Calculated results with some random noise added

{"formula": "AlN", "sg": "P63mc", "case": "Ar migration by the interstitial mechanism, wurtzite, charge 0", "xc": "approximate HSE06 hybrid DFT", "remark": "r2SCAN's barrier changed by +0.46 eV from the smaller supercell to the larger, so it may not be converged in the cell's size", "E_mig within the (0 0 1) plane [eV]": 1.62}
{"formula": "ZB InP", "case": "sulfur–silicon defect pair (S_P–Si_In)", "xc": "approximate HSE06 hybrid DFT", "E(+1/+2) - E_VBM [eV]": 1.64}
{"formula": "molybdenite (MoS2)", "sg": "P63/mmc, No. 194", "case": "carbon–vacancy defect pair (C_S–Vac_Mo)", "xc": "approximate HSE06 hybrid DFT", "remark": "C_S–v_Mo can rearrange into a lower defect", "E_bind (EF at midgap, energy released on pairing) [eV]": 1.94}
{"formula": "cubic Y2O3", "sg": "Ia-3", "case": "Al on Y's site next to Al on Y's site", "xc": "approximate HSE06 hybrid DFT", "E_bind ((Al_Y–Al_Y)× from Al_Y× + Al_Y×, energy released on pairing) [eV]": 0.28}
{"formula": "c-Si", "case": "selenium–fluorine defect pair (Se_Si–F_i)", "xc": "approximate HSE06 hybrid DFT", "E(0/+1) - E_VBM [eV]": 1.36}
{"formula": "GaP", "sg": "F-43m", "case": "O migration by the interstitial mechanism, zinc-blende, charge 0", "xc": "approximate r2SCAN meta-GGA", "barrier to long-range migration in three dimensions [eV]": 2.43}
{"formula": "hexagonal La2O3", "sg": "P-3m1, No. 164", "case": "zirconium–oxygen defect pair (Zr_La–O_i)", "xc": "approximate HSE06 hybrid DFT", "E(+1/+2) - E_VBM [eV]": 0.85}
{"formula": "tungstenite (WS2)", "sg": "P63/mmc, No. 194", "case": "nitrogen–hydrogen defect pair (N_S–H_i)", "xc": "approximate HSE06 hybrid DFT", "E_bind ((N_S–H_i)× from N_S′ + H_i•, energy released on pairing) [eV]": 2.85}